Q: What does ML-HSE give for HfTaWO6 [P-31c]?
A: The electronic permittivity is 5.39.

Task: estimate the ML-r2SCAN with HSE06 band edges result for an oxygen interstitial (O_{i}) in KNb13O33 [C2/m] (remark: further charges may be stable).
Answer: transition level above valence band (+1/0) 1.51 eV

Q: What does ML-r²SCAN give for Lu2BaO4 [P42/mnm]?
A: The electronic permittivity by r2SCAN is 4.05.

Q: What does ML-r²SCAN give for amorphous SiO2/HfO2 with a mixed-oxide dipole layer (75% Pm, 25% Sc) (remark: a learned potential made the glass; this method failed a lab check; the HfO2 is largely crystalline)?
A: The threshold shift is -0.469 V.

Task: estimate the ML-r²SCAN result for MnGeSeSI2 [Cmmm] (temperature: 300).
Answer: mean lattice thermal conductivity with one isotope of each element at 300 K by the Boltzmann equation in r2SCAN 1.55 W/(m K)

Task: estimate the ML-r²SCAN result for a-SiO2-Ta2O5-Al2O3 (molar ratio 74.2:17.6:8.2) (remark: a learned potential made the glass).
Answer: predicted gap with tail states 3.83 eV

Task: estimate the ML-r2SCAN+rVV10 result for CaSiN2 (calcium silicon nitride) [P21/c].
Answer: bulk modulus 124 GPa

Task: estimate the ML-r2SCAN+rVV10 on a learned potential's paths result for selenium diffusion via vacancies in Pb3MgSe4 [Pm-3m] (ion charge: -2, path: the easiest).
Answer: migration barrier 1.19 eV